According to ML-r²SCAN+rVV10 shifted to the HSE06 gap, C7H6N4S3 in P21 has a direct absorption edge (α = 10 μm⁻¹) of 1.75 eV.
At the ML-r²SCAN+rVV10 shifted to the HSE06 gap level, CsAgSrBr4 in P21/m shows a direct absorption edge (α = 10 μm⁻¹) of 5.36 eV.
According to ML-r²SCAN+U shifted to the HSE06 gap, ZnCr2GeSe6 in R3 has a direct absorption edge (α = 10 μm⁻¹) of 1.56 eV.
At the ML-r²SCAN+U shifted to the HSE06 gap level, InMnAsO6 in P42nm shows a direct absorption edge (α = 10 μm⁻¹) of 3.18 eV.